Estimates, from a fitted model

For each compound: ML-estimated mean atomic volume [Å³]; ML-estimated heat of formation [eV/atom]
Li<sub>0.98</sub>O<sub>3</sub>TaZn<sub>0.02</sub> is 10.59, -2.93
NH9NiLi2O4Cl2 is 10.00, -1.14
YB<sub>2</sub>Pd<sub>2</sub> (F222, No. 22) is 13.82, -0.63
CsGa(MoSe<sub>4</sub>)<sub>2</sub> is 29.5, -0.62
HfCdBrO<sub>2</sub> is 18.01, -2.44
BaEr<sub>3</sub>TiB<sub>3</sub>S<sub>12</sub> is 20.5, -1.55
Co3H24C6Se4N6 is 10.32, -0.18
KFe<sub>5</sub>O<sub>8</sub> (P4<sub>3</sub>32, No. 212) is 11.87, -1.76
K<sub>2</sub>NbTlSe<sub>4</sub> is 31.6, -1.02
CeAs<sub>2</sub> is 23.5, -1.14
C<sub>19</sub>H<sub>15</sub>NO<sub>6</sub>S<sub>3.96</sub>Te<sub>0.04</sub> is 11.41, -0.16
K<sub>2</sub>Cu<sub>12</sub>Nb<sub>7</sub> is 16.42, 0.03
KOsBr6 is 31.7, -0.77
Zn5CIn14HO28 is 12.11, -1.84
BPH<sub>9</sub>C<sub>6</sub>F<sub>3</sub> is 10.33, -0.59
Na<sub>2</sub>H<sub>12</sub>Si<sub>3</sub>S<sub>3</sub>Cl<sub>2</sub>N<sub>6</sub> is 13.42, -0.76
GaN<sub>3</sub>Br<sub>2</sub> is 23.2, -0.19
BaC<sub>4</sub>S<sub>4</sub> is 20.8, -0.30
Li<sub>2</sub>AlCo is 13.50, -0.16
Mg<sub>4</sub>Nb<sub>6</sub>SN<sub>12</sub> is 11.53, -1.22
H2Ca3(SeO3)4 is 14.09, -1.77
Tl<sub>10</sub>Cd<sub>3</sub>Cl<sub>16</sub> is 28.7, -1.15
K<sub>6</sub>Cd<sub>2</sub>AgCl<sub>11</sub> is 28.1, -1.84
LuZn2 is 19.09, -0.42